ML estimates for real and hypothetical materials

With ML-r²SCAN, we obtain for Rb3Ir2O6 (space group R-3) a volume scaling exponent of the magnetic moment of 0.28.